Neural-network predictions for real and hypothetical materials:

Si₀.₇₂Zr₀.₂₃B₀.₀₅O₁.₀₀₈N₀.₆₄₅ glass | ML-r²SCAN (remark: a learned potential made the glass) | static k value: 9
(SiO₂)₀.₄₈(HfO₂)₀.₃₄(ZrO₂)₀.₁₁(SrO)₀.₀₇ glass | ML-r²SCAN (remark: a learned potential made the glass) | static k value: 10
amorphous Si40H29N31 at 2.045 g/cm³ | ML-r²SCAN (remark: a learned potential made the glass) | static k value: 6.7
Nb$_{2}$O$_{5}$-SiO$_{2}$-ZnO glass (molar ratio 30.7:58.8:10.5) | ML-r²SCAN (remark: a learned potential made the glass) | static k value: 10
amorphous Zn63P21Se8W8 oxide | ML-r²SCAN (remark: a learned potential made the glass) | static k value: 10
Si₀.₇₂B₀.₂₈O₀.₃₆₈N₀.₉₉₅ glass | ML-r²SCAN (remark: a learned potential made the glass) | static k value: 6.7
amorphous Si69Al26Zr5 oxynitride with 6% N | ML-r²SCAN (remark: a learned potential made the glass) | static k value: 5.3
amorphous Al40La33Zr27 oxynitride with 50% N | ML-r²SCAN (remark: a learned potential made the glass) | static k value: 21